Estimated by a model fitted to DFT

crystal, space group, case, theory, result
ZrO2, -, "Ga_O + V_O complex in charge state +1, tetragonal", estimated HSE06, energy barrier for diffusion (excluding formation) 2.49 eV
Cu2O, Pn-3m, "Si_i in charge state +4, cuprite", ML-HSE06, migration barrier 1.2 eV
bixbyite Y2O3, -, interstitial B atoms in charge state +3, ML-r2SCAN, migration enthalpy 1.73 eV
AlAs, F-43m, "Se interstitial with charge -2, zinc-blende", ML-estimated HSE06, activation energy for migration 1.37 eV
anatase TiO2, -, Br_int in charge state +3, surrogate r2SCAN, migration barrier 1.38 eV
"In0.5Ga0.5As, with In and Ga in alternate (001) planes (the real alloy is mostly random)", -, "Ti interstitial, q = 0", ML-predicted r2SCAN, migration barrier 0.84 eV
BN, -, "Ge_int(0), zinc-blende", ML-HSE06, migration barrier 1.65 eV
LaAlO3, -, "interstitial Zr atoms carrying total charge +4, rhombohedral", estimated r2SCAN, long-range migration barrier 3.18 eV
Al2O3, R-3c, "Pd(i) [+3], corundum", estimated HSE06, migration barrier 3.26 eV
CdTe, F-43m, "0 state of interstitial C atoms, zinc-blende", estimated r2SCAN, migration enthalpy 0.77 eV
GeO2, -, "Bi interstitial, q = +5, rutile", surrogate r2SCAN, diffusion barrier 1.96 eV
zinc-blende ZnS, "F-43m, cubic", "migration of the vanadium interstitial, doubly positive", ML-predicted r2SCAN, migration barrier 1.31 eV
Si3N4, P63/m, "Al migration by the interstitial mechanism, β-phase, charge -1", ML-estimated r2SCAN, activation energy for migration 0.58 eV
ZnSe, F-43m, "-2 state of the Hf_Zn–V_Zn complex, zinc-blende", ML-r2SCAN, energy barrier for diffusion (excluding formation) 1.68 eV
Ge, Fd-3m, "Sb migration by the interstitial mechanism, diamond-cubic, charge 0", surrogate r2SCAN, hopping barrier for long-range diffusion 0.71 eV
TiN, Fm-3m, "vacancy-mediated selenium diffusion, rock-salt, on N's site, paired with a vacancy of N", surrogate r2SCAN, rate-limiting migration barrier 3.73 eV
CoSi2, Fm-3m, "vacancy-assisted C on Si sites (with V_Si), fluorite-type", surrogate r2SCAN, migration enthalpy 1.81 eV